# Properties predicted by machine learning for known or invented materials (not first-principles results)

ML-r2SCAN predicts that orthorhombic In2CaSrO5 (space group Pna2_1) has a maximum thickness-mode electromechanical coupling coefficient k_t² of 2.42 %.
ML-r2SCAN gives orthorhombic Sn2PO4Br (space group Ama2) a maximum thickness-mode electromechanical coupling coefficient k_t² of 4.84 %.
ML-r2SCAN gives hexagonal Bi3TeO9B (space group P6_3) a maximum thickness-mode electromechanical coupling coefficient k_t² of 5.24 %.
ML-r2SCAN gives Pd2SiSe4 (space group I422) a maximum thickness-mode electromechanical coupling coefficient k_t² of 0.04 %.